Calculated results with some random noise added

Formula	Symmetry	Case	Method	Remark	Result
diamond cubic Si	-	defect pair of a substitutional Au dopant and the F interstitial (Au(Si)–F(i))	approximate hybrid DFT (HSE06)	-	transition level above valence band (+1/0) 0.28 eV
monoclinic GaInO4Zn	P2/m	defect pair of a missing In atom and the H interstitial (v(In)–H(i)), ordered mixed crystal	approximate hybrid DFT (HSE06)	v_In–H_i(+2) can rearrange into a lower defect; the host may rearrange around v_In–H_i(+2); the host may rearrange around v_In(0)	binding energy (positive if they attract) (v_In(0) + H_i(+1) + h⁺ → v_In–H_i(+2)) 1.36 eV
wurtzite AlN	-	defect pair of a Hf atom occupying an Al lattice site and a Li atom occupying an Al lattice site (HfAl–LiAl)	approximate hybrid DFT (HSE06)	-	transition level above valence band (+1/0) 0.17 eV
zinc blende AsGa	-	defect pair of an In atom occupying a Ga lattice site and an In atom occupying a Ga lattice site (InGa–InGa)	approximate hybrid DFT (HSE06)	-	binding energy (positive if they attract) (Fermi level at the conduction band's bottom) -0.06 eV
zinc blende TeZn	-	defect pair of a N atom occupying a Te lattice site and a P atom occupying a Te lattice site (NTe–PTe)	approximate hybrid DFT (HSE06)	-	binding energy (positive if they attract) (Fermi level at the conduction band's bottom) -0.53 eV
ferroelectric orthorhombic HfO2	-	defect pair of a La atom occupying a Hf lattice site and a La atom occupying a Hf lattice site (LaHf–LaHf)	approximate hybrid DFT (HSE06)	the host may rearrange around La_Hf–La_Hf(+1)	transition level below conduction band (+1/0) 5.19 eV
rutile GeO2	-	defect pair of a F atom occupying an O lattice site and a Sb atom occupying a Ge lattice site (FO–SbGe)	approximate hybrid DFT (HSE06)	-	binding energy (positive if they attract) (F_O(+1) + Sb_Ge(+1) + 2 e⁻ → F_O–Sb_Ge(0)) 0.07 eV
rhombohedral AlLaO3	-	diffusion of interstitial Pt, charge state +2	approximate DFT (r2SCAN)	-	migration barrier (in all three dimensions) 3.69 eV
bixbyite O3Y2	-	diffusion of interstitial Au, charge state +1	approximate hybrid DFT (HSE06)	-	migration barrier (in all three dimensions) 0.57 eV
Si2N2O	Cmc21	F on O's site next to a vacancy of N	approximate hybrid DFT (HSE06)	F_O–v_N can rearrange into a lower defect	transition level above valence band (-1/-2) 4.78 eV
h-BN	-	defect pair of a N-on-B antisite defect and a Si atom occupying a B lattice site (NB–SiB)	approximate hybrid DFT (HSE06)	-	binding energy (positive if they attract) (N_B(0) + Si_B(+1) → N_B–Si_B(+1)) -0.01 eV
α-quartz O2Si	-	diffusion of interstitial Au, charge state +1	approximate DFT (r2SCAN)	-	migration barrier (along [0 0 1]) 0.33 eV
cubic SZn	-	H interstitial (H(i))	approximate hybrid DFT (HSE06)	-	transition level above valence band (+1/-1) 1.62 eV
zinc blende AlAs	-	diffusion of the Sb(As)-v(As) complex, charge state +1	approximate hybrid DFT (HSE06)	The lowest form's or the saddle's largest moves, in the smaller cell and then in HSE06, add up to over 0.8 Å, so HSE06's value is less sure	migration barrier (in all three dimensions) 2.77 eV
rutile SnO2	P42/mnm	Ta on Sn's site next to a vacancy of O	approximate hybrid DFT (HSE06)	-	binding energy (positive if they attract) (Ta_Sn(+1) + v_O(0) → Ta_Sn–v_O(+1)) -0.38 eV
α-Al2O3	R-3c	Ca on Al's site next to F on O's site	approximate hybrid DFT (HSE06)	-	binding energy (positive if they attract) (Ca_Al(-1) + F_O(+1) → Ca_Al–F_O(0)) 0.84 eV
diamond-cubic Ge	Fd-3m	P on Ge's site next to S on Ge's site	approximate hybrid DFT (HSE06)	-	binding energy (positive if they attract) (P_Ge(+1) + S_Ge(0) → P_Ge–S_Ge(+1)) 1.51 eV
HfSiO4	I41/amd	Si on Hf's site next to a vacancy of Hf	approximate hybrid DFT (HSE06)	the host may rearrange around Si_Hf–v_Hf(+1)	transition level above valence band (+1/0) 1.42 eV
wurtzite GaN	-	defect pair of an O atom occupying a N lattice site and a S atom occupying a N lattice site (ON–SN)	approximate hybrid DFT (HSE06)	-	transition level above valence band (+2/0) 2.95 eV
monoclinic Ga2O3	-	defect pair of a N atom occupying an O lattice site and the Li interstitial (N(O)–Li(i))	approximate hybrid DFT (HSE06)	-	transition level below conduction band (+2/+1) 2.23 eV
monoclinic HfO4Zr	Pc	defect pair of an Al atom occupying a Hf lattice site and an Y atom occupying a Hf lattice site (AlHf–YHf), ordered mixed crystal	approximate hybrid DFT (HSE06)	the host may rearrange around Al_Hf–Y_Hf(0)	transition level above valence band (0/-2) 1.36 eV
garnet Al5O12Y3	-	diffusion of interstitial Co, charge state +3, unpaired electrons: 4	approximate DFT (r2SCAN)	-	migration barrier (in all three dimensions) 1.23 eV
MgO	Fm-3m	Ga migration by the interstitial mechanism, rock-salt, charge +3	approximate DFT (r2SCAN)	-	migration barrier (in all three dimensions) 0.83 eV
4H-CSi	-	defect pair of a Mg atom occupying a Si lattice site and interstitial C (Mg(Si)–C(i))	approximate hybrid DFT (HSE06)	Mg_Si–C_i can rearrange into a lower defect	transition level below conduction band (0/-1) 1.27 eV
monoclinic ZrO2	P21/c	Nb on Zr's site next to interstitial O	approximate hybrid DFT (HSE06)	-	binding energy (positive if they attract) (between neutral defects) 0.89 eV
zinc blende GeSi	F-43m	defect pair of an As atom occupying a Si lattice site and a B atom occupying a Si lattice site (AsSi–BSi), ordered mixed crystal	approximate hybrid DFT (HSE06)	As_Si–B_Si(0) can rearrange into a lower defect; B_Si(-1) can rearrange into a lower defect	binding energy (positive if they attract) (As_Si(+1) + B_Si(-1) → As_Si–B_Si(0)) 0.18 eV
ordered zinc blende As2GaIn	-	diffusion of interstitial Ar, charge state 0	approximate DFT (r2SCAN)	In r2SCAN, at the highest saddle, a mostly filled level lies 0.19 eV above the host's conduction edge, so with that method's gap the defect may not hold this charge there	migration barrier (within the (0 0 1) plane) 0.79 eV
YF3	Pnma	Si migration by the interstitial mechanism, orthorhombic, charge 0	approximate DFT (r2SCAN)	-	migration barrier (along [0 1 0]) 0.83 eV
rutile O2Ti	-	diffusion of interstitial Au, charge state +3	approximate hybrid DFT (HSE06)	The test that the top is a first-order saddle didn't settle	migration barrier (along [0 0 1]) 0.7 eV